Output of a DFT surrogate for real and hypothetical materials (not calculations):

Q: What does ML-r²SCAN give for Zr₄Pd₃Ir (space group Pmm2)?
A: The ħω_p,min is 2.94 eV.

Q: What does ML-r²SCAN give for Hf₃Fe₈P (space group R3m)?
A: The ħω_p,min is 2.07 eV.

Task: estimate the ML-r²SCAN result for LaRu₂Ga₂B (space group P4/mmm).
Answer: ħω_p,min 2.79 eV

Task: estimate the ML-r²SCAN result for YPt₂TiAl₄ (space group R3̄m).
Answer: ħω_p,min 1.93 eV

Q: What does ML-r²SCAN give for Sr₂NiPd₃Al₄ (space group P4̄m2)?
A: The ħω_p,min is 3.55 eV.

Q: What does ML-r²SCAN give for La₄Hf₃Nb₄N₁₁ (space group Pmmn)?
A: The ħω_p,min is 1.36 eV.

Task: estimate the ML-r²SCAN result for Hf₈C₅ (space group R3̄m).
Answer: ħω_p,min 2.09 eV

Task: estimate the ML-r2SCAN+rVV10 result for La₄SbTeSe₂ (space group P2/m).
Answer: ħω_p,min 2.85 eV

Task: estimate the ML-r²SCAN result for Pd₂PtS₄ (space group Imma).
Answer: ħω_p,min 1.31 eV

Q: What does ML-r²SCAN give for Ni5CuZn4 (space group P4/mmm)?
A: The ħω_p,min is 4.96 eV.

Q: What does ML-r2SCAN+rVV10 give for Sc₄YS₇ (space group Cm)?
A: The ħω_p,min is 0.68 eV.

Task: estimate the ML-r²SCAN result for Y₆Zn₃Ag₈Pd (space group Pnma).
Answer: ħω_p,min 2.31 eV

Task: estimate the ML-r²SCAN result for Sr₂Ag₃Sn₅ (space group P4̄m2).
Answer: ħω_p,min 1.94 eV

Task: estimate the ML-r²SCAN result for Nb2Ni9In (space group P4/mmm).
Answer: ħω_p,min 1.65 eV

Task: estimate the ML-r²SCAN result for Sc2IrSi2 (space group C2/m).
Answer: ħω_p,min 2.12 eV

Q: What does ML-r²SCAN give for La₂Pt₃ZnGe₄ (space group P4̄m2)?
A: The ħω_p,min is 3.17 eV.

Q: What does ML-r²SCAN give for Ca₂Pt₂AsGe₃ (space group Cm)?
A: The ħω_p,min is 3.22 eV.

Task: estimate the ML-r²SCAN result for Cu₂AgAl₃ (space group P4/mmm).
Answer: ħω_p,min 6.03 eV

Q: What does ML-r²SCAN give for Sr2FeCo2 (space group C2/m)?
A: The ħω_p,min is 1.14 eV.

Task: estimate the ML-r²SCAN result for Si₂AgZn₃Bi₄ (space group P2).
Answer: ħω_p,min 1.84 eV

Task: estimate the ML-r²SCAN result for Mg₆CoPt (space group P4/mmm).
Answer: ħω_p,min 4.19 eV

Task: estimate the ML-r²SCAN result for LiNdSn (space group P6₃mc).
Answer: ħω_p,min 1.36 eV

Q: What does ML-r²SCAN give for YPt₆Ga₄ (space group P6̄m2)?
A: The ħω_p,min is 3.53 eV.

Task: estimate the ML-r²SCAN result for Ti₂Ru₅CdSi₂ (space group P4/mbm).
Answer: ħω_p,min 1.90 eV